ML-HSE predicts that TlIn5I6 (C2/m) has a predicted bandgap of 1.70 eV.
ML-r²SCAN predicts that Mo0.86Hf0.14 metallic glass (remark: a learned potential made the glass; the modulus is about 15% above a fully relaxed glass's) has a Young modulus of 146 GPa.
ML-r²SCAN predicts that triclinic Mg8In2Se10S (P-1) has an average linear thermal expansion coefficient at 300 K of 12.7 ppm/K.
ML-r²SCAN predicts that a (113)-oriented orthorhombic CuZr8 surface (Cmcm) has an electron work function of 3.79 eV.
ML-r²SCAN on a learned potential's paths gives vacancy-mediated Ba self-diffusion in orthorhombic Ba2Nb2O7 (Cmc2_1) (ion charge: 2, path: the easiest) a barrier height for migration of 1.85 eV.
ML-r²SCAN+rVV10 with HSE06 band edges predicts that C2/c ZrMo2O8(20-1) on I-42m Cu2CdSiTe4(103) has a valence-band offset (ZrMo2O8 minus Cu2CdSiTe4) of -3.73 eV.
ML-r²SCAN+rVV10 predicts that a-Al0.38Hf0.36Zr0.26O1.81 (remark: a learned potential made the glass) has an energy of formation from the elements of -3.54 eV atom⁻¹.
ML-r²SCAN gives a (101)-oriented monoclinic Sc5AsSe5 surface (C2/m) an electron work function of 3.60 eV.
ML-r²SCAN+rVV10 with HSE06 band edges predicts that monolayer SnSe2 on ZrSiSe (remark: this method failed a lab check) has an electron injection barrier of 0.21 eV.
ML-r²SCAN with hybrid band edges gives silicon covered by a-Hf0.7Ta0.3O1.31N0.56 (remark: a learned potential made the glass; this method failed a lab check) a conduction-band offset ΔEc (barrier for electrons) of 0.60 eV.
ML-r²SCAN gives Y2GeO4(CO3) (P-1) an average lattice thermal conductivity κL at 300 K without isotope scattering (Boltzmann transport equation, r2SCAN) of 3.9 W/m·K.
ML-r²SCAN+rVV10 with HSE06 band edges predicts that scheelite-type hafnium germanate (001)/orthorhombic AlInN2 (110) [wurtzite (10-10)], coincidence cell 2 has a valence-band offset (HfGeO4 minus AlInN2) of -2.24 eV.
ML-r²SCAN predicts that orthorhombic MnNb3Co2Cu6 (Pnnm) has a heat of formation of 0.01 eV atom⁻¹.
ML-HSE06 with spin-orbit coupling where it matters, over all directions predicts that trigonal LaAl3N4 (P3_121) has a conduction-band effective mass of 0.85 m_e.
ML-r²SCAN predicts that a-Si0.61B0.27Ni0.12 (remark: a learned potential made the glass) has a density of 4.27 g/cm3.
ML-r²SCAN with HSE06 band edges gives N on O's site in Ag2O3 (Fdd2) (remark: further charges may be stable) an ε(-/0) − Ev of 1.78 eV.